Estimated by a model fitted to DFT

At the ML-r²SCAN+rVV10 level, Na$_{2}$O(111) with a Rh(111) overlayer (remark: this method failed a lab check: a work of adhesion's change between two substrates) shows an ideal work of separation of 0.6 J/m².

According to ML-r²SCAN+rVV10, monoclinic TiO(201)/orthorhombic CsPbBr$_{3}$(010) (remark: this method failed a lab check: work of separation) has an ideal work of separation of 1.3 J/m².

According to ML-r²SCAN+rVV10, cubic GaAs(110)/orthorhombic Cs$_{2}$Se$_{3}$(010) has an ideal work of separation of 0.3 J/m².

At the ML-r²SCAN+rVV10 level, cubic ScAl$_{3}$(110)/rhombohedral IrF$_{3}$(10-14) (remark: this method failed a lab check: work of separation) shows an ideal work of separation of 4.2 J/m².

At the ML-r²SCAN+rVV10 level, P4/mmm BaNb4O6(001) on Fm-3m Fe3Al(100) shows an ideal work of separation of 3 J/m².

According to ML-r²SCAN+rVV10, F-43m ZnSe(110) on P4/nmm SrTiN2(001) has an ideal work of separation of 0.6 J/m².

According to ML-r²SCAN+rVV10, Bi$_{2}$O$_{3}$(010) with a CuAu(101) overlayer (remark: this method failed a lab check: a work of adhesion's change between two substrates) has an ideal work of separation of 0.7 J/m².

At the ML-r²SCAN+rVV10 level, CsCl-type NdZn(111)/rhombohedral RbTbS$_{2}$(10-14) (remark: this method failed a lab check: work of separation) shows an ideal work of separation of 1.3 J/m².

According to ML-r²SCAN+rVV10, Fm-3m Pd(100) on Fm-3m Al(110) has an ideal work of separation of 4.9 J/m².

According to ML-r²SCAN+rVV10, Mn5Si3-type Y$_{5}$Si$_{3}$(10-10)/Td-WTe$_{2}$(001) has an ideal work of separation of 1.5 J/m².

According to ML-r²SCAN+rVV10, antifluorite Ir$_{2}$P(110)/cubic NiAl(110) has an ideal work of separation of 4.1 J/m².

At the ML-r²SCAN+rVV10 level, rhombohedral Pd$_{20}$Te$_{7}$(11-20)/trigonal CaI$_{2}$(0001) (remark: this method failed a lab check: work of separation) shows an ideal work of separation of 0.4 J/m².